Machine-learning estimates (not simulated directly)

RuBe3(10-11) [R-3m, no. 166] by ML-LDA -> work function φ 5.10 eV
Li3Mn8Al5 [Pm-3m], (111) surface by ML-r2SCAN -> work function φ 3.67 eV